Calculated results with some random noise added

1. orthorhombic disilicon dinitride oxide in Cmc2₁, interstitial Co diffusion, neutral, unpaired electrons: 1: approximate DFT-r2SCAN migration barrier (along [0 0 1]) 0.04 eV
2. alpha-aluminum(III) oxide in R-3c, Y–O defect pair (Y_Al–Oᵢ): approximate DFT-HSE06 transition level below conduction band (+1/0) 6.72 eV
3. β-gallium sesquioxide, Ca–Mg defect pair (Ca_Ga–Mg_Ga): approximate DFT-HSE06 binding energy (positive if they attract) (Ca_Ga(-1) + Mg_Ga(0) → Ca_Ga–Mg_Ga(-1)) -0.41 eV
4. 4H-carborundum, Al–Ge defect pair (Al_Si–Ge_Si): approximate DFT-HSE06 binding energy (positive if they attract) (Al_Si(0) + Ge_Si(0) → Al_Si–Ge_Si(0)) 0.1 eV
5. HfO2 in Pca21, Sc on Hf's site next to Sc on Hf's site: approximate DFT-HSE06 binding energy (positive if they attract) (Fermi level at mid-gap) 0.06 eV
6. ordered Hf₀.₅Zr₀.₅O₂ in Pc, Ti–Y defect pair (Ti_Hf–Y_Hf), an ordered alloy: approximate DFT-HSE06 (remark: the host may rearrange around Ti_Hf–Y_Hf(+1)) transition level above valence band (+1/0) 0.77 eV
7. bixbyite scandium sesquioxide, F–Si defect pair (F_O–Si_Sc): approximate DFT-HSE06 binding energy (positive if they attract) (between neutral defects) 1.59 eV
8. bcc elemental tantalum in Im-3m, diffusion of the Pd_Ta-V_Ta complex: approximate DFT-r2SCAN migration barrier (in all three dimensions) 2.06 eV
9. elemental silicon, Sn–Na defect pair (Sn_Si–Naᵢ): approximate DFT-HSE06 binding energy (positive if they attract) (Sn_Si(0) + Na_i(+1) → Sn_Si–Na_i(+1)) 0.04 eV
10. h-boron nitride in P6₃/mmc, Be–vacancy defect pair (Be_B–V_B): approximate DFT-HSE06 (remark: Be_B–v_B(-4) may not be converged; Be_B–v_B can rearrange into a lower defect; v_B(-3) may not be converged; v_B can rearrange into a lower defect) binding energy (positive if they attract) (Be_B(-1) + v_B(-3) → Be_B–v_B(-4)) -1.38 eV
11. indium gallium zinc oxide in P2/m, Al–F defect pair (Al_Ga–Fᵢ), an ordered alloy: approximate DFT-HSE06 (remark: Al_Ga–F_i(+1) can rearrange into a lower defect; Al_Ga–F_i can rearrange into a lower defect; F_i(+1) can rearrange into a lower defect; F_i can rearrange into a lower defect) binding energy (positive if they attract) (Al_Ga(0) + F_i(+1) → Al_Ga–F_i(+1)) 0.32 eV
12. zinc monoxide, Cu–vacancy defect pair (Cu_Zn–V_Zn): approximate DFT-HSE06 binding energy (positive if they attract) (Cu_Zn(0) + v_Zn(+1) → Cu_Zn–v_Zn(+1)) 0.59 eV
13. α-quartz silicon(IV) oxide, N–F defect pair (N_O–Fᵢ): approximate DFT-HSE06 (remark: N_O–F_i can rearrange into a lower defect) transition level above valence band (+1/0) 1.5 eV
14. gallium mononitride, Fe–Sn defect pair (Fe_Ga–Sn_Ga): approximate DFT-HSE06 transition level above valence band (+1/0) 2.28 eV
15. cubic yttrium sesquioxide in Ia-3, Hf–Hf defect pair (Hf_Y–Hf_Y): approximate DFT-HSE06 transition level above valence band (+1/0) 5.22 eV
16. monoclinic zirconium(IV) oxide, C–Sr defect pair (C_O–Sr_Zr): approximate DFT-HSE06 (remark: C_O–Sr_Zr(+4) is lower with its parts further apart; the host may rearrange around C_O–Sr_Zr(+4); C_O–Sr_Zr(+4) may not be converged; C_O(+6) may not be converged) binding energy (positive if they attract) (C_O(+6) + Sr_Zr(-2) → C_O–Sr_Zr(+4)) 2.69 eV